Estimated by a model fitted to DFT

* P42/m PdS(110)/Fm-3m CeO2(110) interface: ML-predicted r2SCAN+rVV10 work of separation 0.79 J m⁻²